Estimates, from a fitted model

For each compound: ML-estimated coefficient of thermal conductivity [W/(m K)]; ML-estimated enthalpy of formation [eV/atom]; ML-estimated bulk modulus B [GPa]
Ir0.2In0.8O (R3m), 4.77 -1.56 160
TlYS₂, 1.46 -1.69 48.5
Ca(KO)2, 3.65 -2.08 49.9
Zn2Si, 8.5 -0.06 77
Zn₂Ge, 21.4 -0.04 71
cobalt(III) sulfide, 7.7 -0.53 104
Bi₀.₈₃Sb₀.₁₇, 8.6 -0.01 34.3
Cs2Na0.5Li0.5YBr6, 0.448 -2.16 16.5